Estimates, from a fitted model

For each compound: ML-estimated Debye temperature θ_D [kelvin]; ML-estimated heat of formation [eV/atom]; ML-estimated bulk modulus [GPa]; ML-estimated thermal conductivity [W/m·K]; ML-estimated melting temperature T_m [K]
CaSnP is 276 -0.8 47 17.6 1346
Ce3Co4Ge4 is 310 -0.65 100 9.3 1622
orthorhombic CaPdO3 (space group Pnma) is 499 -1.7 160 5.9 1631
tetragonal Ba2SrNi2 (space group I4/mmm) is 142 -0.04 21 4.22 856
SrPdSb2 is 230 -0.80 64 13.6 1308
LaCu0.97Sb1.2Cl0.8 is 255 -1.2 69 6.6 1367
Sc2VRh5P2 is 362 -1.0 200 3.55 1822
La2C2O7 is 401 -2.8 90 2.15 1539
GdZn6 is 326 -0.31 78 25.2 1206
K(CoAs3)4 is 364 -0.27 110 4.13 1250
Zr3PdP7 is 449 -1.0 140 6.5 1621
Ba0.85Ir1.6Na2.4As12 is 230 -0.44 47 1.39 1074
LaFe2AsO6 is 399 -2.2 110 2.61 1594
LaAl0.06Ni4.94 is 363 -0.27 130 33.2 1616
SrNd2Mn3O9 is 481 -2.8 150 6.7 1992
As2Cs6Ni9Se15 is 154 -0.69 22 0.93 1064
tetragonal ScNbGe (space group I41md) is 364 -0.73 120 15.4 2195
Li0.88Nb3O0.1N3.9 is 576 -1.3 270 28.8 2553
MnRhSi is 402 -0.64 150 10.5 1615
PIr2B2 is 292 -0.37 240 16.8 1620
Zr0.08Nb0.92 is 253 -0.03 170 23.4 2391
YbFeSb is 224 -0.62 79 3.10 1536
Co5P1.6B1.4 is 451 -0.45 220 5.4 1408
SnCo3Fe (space group Pm-3m) is 348 -0.10 160 27.3 1363
Cu3Fe2Si6O18 is 508 -2.4 90 4.44 1475
CeP0.23Sb0.77 is 226 -1.4 73 1.91 1997
YbZn2N2 is 431 -0.77 140 6.3 1728
K0.95Ni1.86S0.08Se1.92 is 207 -0.63 38 2.47 1165
TiGeRh is 361 -0.8 180 4.96 1770
Y0.04Hf0.96Pt2Sn is 195 -0.9 180 10.9 1980
NbBi is 225 -0.08 90 4.82 1509
Tm4RhCd is 201 -0.53 72 2.28 1331